Surrogate-model predictions

We ran surrogate r2SCAN+rVV10 on Pmn21 Cu2HgSiSe4(010) on Pmn21 Ag3AsS4(010) and found that its work of separation (WoS) is 0.7 J m-2.

When hexagonal NbSe2(0001) deposited on tetragonal Ta2B(001) is calculated with surrogate r2SCAN+rVV10, the work of separation (WoS) is 2.6 J m-2.

When cubic NaBr(100) deposited on cubic GaN(110) is calculated with surrogate r2SCAN+rVV10, the work of separation (WoS) is 0.4 J m-2.

We ran surrogate r2SCAN+rVV10 on Fm-3m Au(111) on R-3m HgIn(01-12) and found that its work of separation (WoS) is 1.6 J m-2.

When orthorhombic Ni2Si(100) deposited on monoclinic Zn3Mo2O9(101) is calculated with surrogate r2SCAN+rVV10 (remark: this method failed a lab check: work of separation), the work of separation (WoS) is 1.4 J m-2.

We ran surrogate r2SCAN+rVV10 on tetragonal MoO2(101) deposited on cubic ScAl3(111) and found that its work of separation (WoS) is 2.7 J m-2.

When tetragonal Cu2ZnSiTe4(103) deposited on tetragonal Cu2CdGeSe4(103) is calculated with surrogate r2SCAN+rVV10, the work of separation (WoS) is 1.3 J m-2.

When hexagonal Hf5Al3N(10-11) deposited on cubic Fe(110) is calculated with surrogate r2SCAN+rVV10, the work of separation (WoS) is 3.5 J m-2.

When cubic LaZn(110) deposited on hexagonal AlB2(0001) is calculated with surrogate r2SCAN+rVV10, the work of separation (WoS) is 3.2 J m-2.

We ran surrogate r2SCAN+rVV10 on cubic TbHg(111) deposited on grossite CaAl4O7(100) (remark: this method failed a lab check: work of separation) and found that its work of separation (WoS) is 1.8 J m-2.

We ran surrogate r2SCAN+rVV10 on orthorhombic V3B4(001) deposited on cubic CsPbF3(100) (remark: this method failed a lab check: work of separation) and found that its work of separation (WoS) is 1.2 J m-2.

We ran surrogate r2SCAN+rVV10 on Li(110)/SrO(110) (remark: this method failed a lab check: a work of adhesion's change between two substrates) and found that its interfacial cleavage energy is 1.5 J m-2.